1. Pd2Ge (P4/nmm, tetragonal): ML-r²SCAN plasmonic quality −ε1/ε2 at 633 nm 0.2